According to ML-r2SCAN meta-GGA, Pb dissolved in Rh at 600 K has a free energy of segregation to grain boundaries of -0.9 eV.
At the ML-r2SCAN meta-GGA level, Be6AlCl3F12 [R-3m, No. 166] shows a formation energy of -3.2 eV/atom.
At the ML-r2SCAN+rVV10 with HSE06 band edges level, the 1L arsenene/Pd(100) interface (remark: this method failed a lab check) shows an electron barrier of 1.0 eV.
According to ML-r2SCAN meta-GGA, La<sub>3</sub>In on top of 4H-SiC(0001) has an interface energy of 1.1 J/m².
According to ML-HSE06 hybrid DFT, Na<sub>2</sub>PaU<sub>2</sub>Se<sub>6</sub> [Pna2<sub>1</sub>, No. 33] has a predicted band gap of 0.9 eV.
At the ML-r2SCAN meta-GGA level, the (10-17) facet of Sr<sub>3</sub>Cd<sub>2</sub>Sb<sub>2</sub>Se<sub>2</sub> [R-3m, No. 166] shows an ionization potential of 3.8 eV.
According to ML-r2SCAN meta-GGA, the (0001) surface of La3Pt8Cu [R3m] has a work function of 3.4 eV.
At the ML-r2SCAN meta-GGA level, Re<sub>2</sub>Tc<sub>3</sub>Te<sub>5</sub>Se<sub>3</sub>S<sub>2</sub> [F-43m, No. 216] shows a predicted band gap of 0.3 eV.
At the ML model of a learned potential level, glassy Si-Y-Al-O-N (cation ratio Si:Y:Al = 84:11:5, N/(N+O) = 0.21) shows a density of 2.8 g/cm³.
According to ML-r2SCAN+rVV10 with HSE06 band edges, a LiZn(110) (Fd-3m) contact on Cu<sub>2</sub>CdGeTe<sub>4</sub>(001) (I-42m) (remark: this method failed a lab check) has an electron barrier of 0.1 eV.
At the ML-r2SCAN meta-GGA level, the (103) surface of Y14ScIn [P4/mmm] shows a work function of 3.2 eV.
According to ML-r2SCAN+rVV10, a Sr<sub>2</sub>Nb<sub>2</sub>O<sub>7</sub>(010) (Cmc2<sub>1</sub>)/Hf<sub>3</sub>AlN(001) (Cmcm) junction (remark: this method failed a lab check) has a work of separation of 2.0 J/m².
According to ML-r2SCAN meta-GGA, crystalline Ta3Ni on amorphous HfO2 (remark: a learned potential made the glass; this method failed a lab check) has an effective work function of 3.8 eV.
At the ML-r2SCAN+rVV10 level, KAlSiO<sub>4</sub> [I-4, No. 82] (remark: without LO-TO splitting) shows a highest zone-center phonon of 1049 cm-1.
According to ML-r2SCAN with HSE06 band edges, platinum replacing zinc (PtZn) in ZnFeAlO<sub>4</sub> [Cmcm, No. 63] (remark: further charges may be stable) has a transition level above valence band (+1/0) of 2.0 eV.
According to an ML model of the study of a defect (r2SCAN, against HSE06's band edges), nitrogen replacing oxygen (NO) in high-temperature hexagonal BaAl<sub>2</sub>O<sub>4</sub> (remark: further charges may be stable) has a defect's formation energy in mid-gap, under the growth that favours it of 2.2 eV.
According to ML-r2SCAN+rVV10, Cs<sub>2</sub>BaNp<sub>2</sub>S<sub>7</sub> [I4/mmm, No. 139] has a predicted band gap of 0.3 eV.
At the ML-r2SCAN meta-GGA level, Pr2O2(PuN2) [I-43m, No. 217] shows an electronic permittivity by r2SCAN of 7.8.
According to ML-r2SCAN meta-GGA, the (110) surface of Hf3Ti2Zn10O20 [Imma] (from the bulk band edges) has an ionization potential of 5.9 eV.
At the ML-r2SCAN meta-GGA level, the (001) surface of Ba4Sn3O10 [I4/mmm] (from the bulk band edges) shows an ionization potential of 4.1 eV.
According to ML-r2SCAN+rVV10, LiZn<sub>2</sub>AlS<sub>4</sub> [I-42m, No. 121] has a mean lattice thermal conductivity with one isotope of each element at 300 K by the Boltzmann equation in r2SCAN of 16 W/(m K).
According to an ML model of a dielectric-dependent hybrid with spin–orbit coupling, Sr<sub>x</sub>Pb<sub>1−x</sub>SnO<sub>3</sub> (x = 0.5)/Ba<sub>0.5</sub>Sr<sub>0.5</sub>Ti<sub>0.25</sub>Ge<sub>0.75</sub>O<sub>3</sub> on GdScO<sub>3</sub>(001) (remark: this method failed a lab check) has a hole barrier from the first layer into the second of 0.4 eV.
At the ML-r2SCAN+rVV10 level, glassy TiBaO<sub>x</sub> (Ti:Ba = 52:48) (remark: a learned potential made the glass) shows a formation energy of -3.3 eV/atom.
At the ML-r2SCAN meta-GGA level, amorphous Te77Ta23 oxide (remark: a learned potential made the glass) shows a static dielectric constant of 24.